Rough figures, taken from calculations and perturbed at random

formula; space group; system; method; remark; result
indium phosphide (InP); -; complex of a substitutional zinc impurity at the indium site and a substitutional cadmium impurity at the indium site; approximate DFT-HSE06; -; pairing energy for Cd_In (q = -1) + Zn_In (q = -1) → (Cd_In–Zn_In) (q = -2) (positive = bound) -0.22 eV
m-zirconia; -; complex of a substitutional gallium impurity at the zirconium site and a substitutional carbon impurity at the oxygen site; approximate DFT-HSE06; "the host may rearrange around C_O–Ga_Zr(+5); C_O–Ga_Zr(+5) may not be converged; C_O(+6) may not be converged"; pairing energy for C_O (q = +6) + Ga_Zr (q = -1) → (C_O–Ga_Zr) (q = +5) (positive = bound) 2.47 eV
HZO (HfZrO4); #7; complex of a substitutional tantalum impurity at the hafnium site and a substitutional carbon impurity at the oxygen site, compositionally ordered alloy; approximate DFT-HSE06; -; pairing energy for C_O (q = -2) + Ta_Hf (q = +1) → (C_O–Ta_Hf) (q = -1) (positive = bound) 1.12 eV
silicon (Si); -; complex of copper in an interstitial position and a substitutional indium dopant; approximate DFT-HSE06; -; pairing energy for neutral pair from neutral constituents (positive = bound) 1.84 eV